Crystal, Symmetry, Functional, Maximum local magnetic moment [μ_B]
CeNpAsO, "P2₁, #4", ML-r²SCAN, 3.5
Ba₆EuMn(BO₃)₆, "P1̄, #2", ML-r2SCAN+U, 5